Wherever a method is named below, the value is a machine-learned estimate of what it would give, not a calculation or measurement. Some random noise has been added.

Applied to the Ag(111)/Ti2N(101) interface with 9.7e14 Cl atoms per square centimetre (remark: this method has passed no lab check, and failed one on pairs that react), estimated r2SCAN+rVV10 gives the interfacial work of separation (both surfaces relaxed, impurity retained by the one that binds it more strongly) as 0.6 J m⁻².
We consider an overlayer of Sr(001) on ZrC(001) with O at a coverage of 2.50 ML at the buried interface (remark: not checked against measurements), for which the estimated DFT-r2SCAN work of separation (relaxed, with the impurity staying on whichever surface gives the lower energy) is about 1.7 J m⁻².
Estimated relaxed interfacial work of separation for Ru(0001) deposited over O at 1.6 atoms per nm² on Si-terminated La2SiO5(010) (remark: not checked against measurements) (estimated DFT-r2SCAN): 0.72 J m⁻².
The table lists the estimated DFT-r2SCAN film-substrate work of separation (including relaxation, with the impurity remaining on the surface where it is more stable) for the Au(001)-on-VB(111) interface carrying 3.8 atoms of H per square nanometre (remark: not checked against measurements) as 1.96 J m⁻².
What does estimated r2SCAN+rVV10 give for the film-substrate work of separation (including relaxation, with the impurity remaining on the surface where it is more stable) of Ta(110) deposited over 1.3e15 atoms/cm² of Cl on Pd2Si(10-11) (remark: this method has passed no lab check, and failed one on pairs that react)? about 0.5 J m⁻².
